Machine-learning estimates, not calculations

pyrite-type PdAs$_{2}$ (111) on top of cubic InAs (111)A by ML-predicted r2SCAN+rVV10 (remark: this method failed a lab check: work of separation) → work of separation W$_{sep}$ 1.62 J m-2
P6/mmm TaB2(10-11) on P6222 TaGe2(0001) by ML-predicted r2SCAN+rVV10 → work of separation W$_{sep}$ 3.06 J m-2
F-43m ZnSe(111)A on F-43m CuBr(111)A by ML-predicted r2SCAN+rVV10 → work of separation W$_{sep}$ 0.96 J m-2
bcc Ta (110) on top of cubic SrHg (110) by ML-predicted r2SCAN+rVV10 → work of separation W$_{sep}$ 2.08 J m-2
Imma Zn2SnO4(100) [spinel (110)] on P21/m ZrS3(001) by ML-predicted r2SCAN+rVV10 → work of separation W$_{sep}$ 0.45 J m-2
antifluorite Na$_{2}$O (111) on top of rhombohedral AgScO$_{2}$ (0001) by ML-predicted r2SCAN+rVV10 → work of separation W$_{sep}$ 1.54 J m-2
P6/mmm ZrB2(11-20) on P63mc InN(11-20) by ML-predicted r2SCAN+rVV10 (remark: this method failed a lab check: work of separation) → work of separation W$_{sep}$ 3.26 J m-2
cubic LaRh$_{2}$ (110) on top of cubic ZrMo$_{2}$ (110) by ML-predicted r2SCAN+rVV10 → work of separation W$_{sep}$ 4.92 J m-2
I4/mmm NbGa3(001) on I-4 Cu2ZnSnS4(100) by ML-predicted r2SCAN+rVV10 (remark: this method failed a lab check: work of separation) → work of separation W$_{sep}$ 1.81 J m-2
rhombohedral Ba$_{3}$As$_{2}$O$_{8}$ (01$\bar{1}$2) on top of tetragonal LaCuOS (102) by ML-predicted r2SCAN+rVV10 → work of separation W$_{sep}$ 1 J m-2
CsCl-type TlCl (110) on top of tetragonal Si$_{3}$Ge (112) [diamond structure (110)] by ML-predicted r2SCAN+rVV10 → work of separation W$_{sep}$ 0.76 J m-2
Pm-3m CoAl(100) on Fm-3m Pd(110) by ML-predicted r2SCAN+rVV10 → work of separation W$_{sep}$ 4.78 J m-2
Pb (001)/TeO$_{2}$ (101) (paratellurite structure) by ML-predicted r2SCAN+rVV10 (remark: this method failed a lab check: a work of adhesion's change between two substrates) → work of separation W$_{sep}$ 0.37 J m-2
P63/mmc Hf(0001) on Fm-3m LaSb(100) by ML-predicted r2SCAN+rVV10 → work of separation W$_{sep}$ 1.99 J m-2
Fm-3m ErSb(100) on Fm-3m NbN(100) by ML-predicted r2SCAN+rVV10 → work of separation W$_{sep}$ 1.56 J m-2
η′-Cu$_{6}$Sn$_{5}$ (001) on top of tetragonal Ba$_{4}$Sb$_{2}$O (001) by ML-predicted r2SCAN+rVV10 (remark: this method failed a lab check: work of separation) → work of separation W$_{sep}$ 1.24 J m-2
hexagonal Zn (10$\bar{1}$0) on top of fcc Al (100) by ML-predicted r2SCAN+rVV10 → work of separation W$_{sep}$ 1.59 J m-2
tetragonal LaCuOS (102) on top of tetragonal AgInS$_{2}$ (110) by ML-predicted r2SCAN+rVV10 → work of separation W$_{sep}$ 0.88 J m-2
tetragonal Ba$_{4}$Sb$_{2}$O (001) on top of pyrochlore La$_{2}$Sn$_{2}$O$_{7}$ (100) by ML-predicted r2SCAN+rVV10 → work of separation W$_{sep}$ 2.57 J m-2
In (101)/WSi$_{2}$ (110) (molybdenum disilicide structure) by ML-predicted r2SCAN+rVV10 (remark: this method has passed no lab check, and failed one on pairs that react) → work of separation W$_{sep}$ 1.79 J m-2
Pm-3m PrMg(100) on Pnnm InS(010) by ML-predicted r2SCAN+rVV10 (remark: this method failed a lab check: work of separation) → work of separation W$_{sep}$ 2.89 J m-2
Pt (001)/LaInO$_{3}$ (100) (orthorhombic perovskite structure) by ML-predicted r2SCAN+rVV10 (remark: this method failed a lab check: a work of adhesion's change between two substrates) → work of separation W$_{sep}$ 1.89 J m-2
hcp Os (0001) on top of hexagonal Nb$_{3}$Te$_{4}$ (10$\bar{1}$0) by ML-predicted r2SCAN+rVV10 → work of separation W$_{sep}$ 2.29 J m-2
cubic Ba$_{3}$SnO (100) on top of hexagonal TiB$_{2}$ (0001) by ML-predicted r2SCAN+rVV10 → work of separation W$_{sep}$ 2.33 J m-2